Machine-learning estimates, not calculations

zinc-blende InP, Nb substituting for In and the O_P substitutional defect side by side
functional: ML-predicted HSE06
remark: shallow levels aren't counted
ε(+2/+1) − E_V: 0.45 eV

fluorite CaF2, complex of Al in place of one Ca atom and a Sn_Ca substitution
functional: ML-HSE06
remark: shallow levels aren't counted
-1/-2 charge-state transition energy above the VBM: 8.92 eV

Si2N2O (Cmc21), interstitial Ni atom next to W substituting for Si
functional: estimated HSE06
remark: shallow levels aren't counted
+2/+1 level, VBM-referenced: 1.9 eV

zinc-blende BAs, Ti on the B sublattice adjacent to the N_As substitutional defect
functional: surrogate HSE06
remark: shallow levels aren't counted
+1/0 ionization level above the VBM: 0.7 eV

4H-SiC, complex of substitutional yttrium on the carbon sublattice and a Zn_C substitution
functional: surrogate HSE06
remark: shallow levels aren't counted
transition level above valence band (+2/+1): 0.51 eV

monoclinic ZrO2, Zn-on-Zr substitution and C substituting for O on neighbouring sites
functional: ML-estimated HSE06
remark: shallow levels aren't counted
E(+1/0) − E_VBM: 3.48 eV

wurtzite AlN (P63mc), Ge_Al-Mn_Al complex
functional: ML-HSE06
remark: shallow levels aren't counted
ε(0/-2) above the valence band maximum: 5.15 eV

zircon, ZrSiO4, Fe_Zr-V_O pair
functional: estimated HSE06
remark: shallow levels aren't counted
ε(0/-1) above the valence band maximum: 3.91 eV

HfSiO4 (I41/amd), nearest-neighbour pair of substitutional Br on the O site and the Sr-on-Hf substitution
functional: ML-predicted HSE06
remark: shallow levels aren't counted
thermodynamic -1/-3 level above the valence band: 6.37 eV

cubic In2O3, Zr on the In sublattice directly beside Be at a site normally held by In
functional: surrogate HSE06
remark: shallow levels aren't counted
energy of the +2/+1 transition above the valence band top: 0.59 eV

rock-salt MgO, N_O-Ni_i pair
functional: estimated HSE06
remark: shallow levels aren't counted
energy of the +3/+2 transition above the valence band top: 0.41 eV

bixbyite Sc2O3, nearest-neighbor pair of gallium in place of one oxygen atom and arsenic replacing a scandium atom
functional: ML-estimated HSE06
remark: shallow levels aren't counted
thermodynamic charge transition level (-1/-2) from the valence band: 4.63 eV

silicon, nearest-neighbor pair of Lu substituting for Si and C on the Si site
functional: ML-predicted HSE06
remark: shallow levels aren't counted
thermodynamic charge transition level (0/-1) from the valence band: 0.49 eV

quartz-type GeO2, C on Ge's site next to interstitial Fe
functional: ML-predicted HSE06
remark: shallow levels aren't counted
transition level above valence band (+2/+1): 2.53 eV

zinc-blende AlAs, nearest-neighbour configuration of the N_As substitutional defect and the Al monovacancy
functional: surrogate HSE06
remark: shallow levels aren't counted
transition level above valence band (-1/-2): 1 eV

zinc-blende ZnTe, Al replacing a Zn atom paired with a missing Zn atom
functional: surrogate HSE06
remark: shallow levels aren't counted
+1/0 thermodynamic level (from VBM): 0.07 eV